Estimated by a model fitted to DFT

| Crystal | Functional | Remark | Work of separation [J/m²] |
|---|---|---|---|
| InF3(01-12) [R-3c] grown on KMgH3(110) [Pm-3m] | ML-predicted r²SCAN+rVV10 | - | 1.8 |
| Pm-3m Ni3Si(111) on P6222 NbGe2(0001) | ML-predicted r²SCAN+rVV10 | - | 4.2 |
| RbNdS2(10-14) [R-3m] grown on Li2O(111) [Fm-3m] | ML-predicted r²SCAN+rVV10 | - | 0.4 |
| Fd-3m ScNi2(111) on P-3m1 Tm2O2S(0001) | ML-predicted r²SCAN+rVV10 | this method failed a lab check: work of separation | 2.3 |